The numbers that follow are not calculations or measurements: all are machine-learned estimates of what the specified method would give. Some random noise has been added.

For an interface holding 5.7 O atoms per square nanometre between Rh(111) and α-cristobalite-type SiO2(111) (remark: this method failed a lab check: a work of adhesion's change between two substrates), we find the ML-r2SCAN+rVV10 relaxed interfacial work of separation to be 0.7 J/m².
Our ML-r2SCAN estimate of the segregation energy (final minus initial energy as the dopant leaves the semiconductor interior for the best interface site) for Y3Si5 on SiGe(001) with an interstitial Ni atom at the interface (remark: an idealized interface) is -1.1 eV.
Note on the vacancy-dopant cluster SiTe2V in Ge (remark: all defects neutral): total binding energy with ML-HSE06 is 4.78 eV.
At the ML-r2SCAN level, the relaxed work of separation (cost per unit area of detaching the film, with the impurity on the more favourable face) for La(111)/rock salt-type HfC(001) with O at 10.5 atoms per nm² between film and substrate (remark: not checked against measurements) is 1.7 J/m².
According to ML-HSE06, the neutral complex binding energy for interstitial Ag next to Se on the Ge sublattice in Ge equals 0.52 eV.
